Estimated by a model fitted to DFT

surrogate HSE gives a defect pair of a vanadium interstitial and a fluorine interstitial in tetragonal GeO<sub>2</sub> (remark: shallow levels aren't counted) a transition level above valence band (+2/+1) of 2.27 eV.
surrogate HSE predicts that a nearest-neighbor Mg<sub>Si</sub>–La<sub>C</sub> pair in 4H-SiC (remark: shallow levels aren't counted) has a transition level above valence band (+2/+1) of 0.75 eV.